{"formula": "Mg2Zr8Sc2Ru11", "sg": "P4/mmm", "xc": "ML-r2SCAN", "rms Fermi velocity [×10⁵ m/s]": 6.63}
{"formula": "BiLa₅MnP₅Te₈", "sg": "I4mm, No. 107", "xc": "ML-r2SCAN+rVV10", "rms Fermi velocity [×10⁵ m/s]": 6.68}
{"formula": "CoMn₂Ru", "sg": "F4̄3m, No. 216", "xc": "ML-r2SCAN", "rms Fermi velocity [×10⁵ m/s]": 2.95}
{"formula": "CaY3Te7", "sg": "Pnma", "xc": "ML-r2SCAN", "rms Fermi velocity [×10⁵ m/s]": 8.4}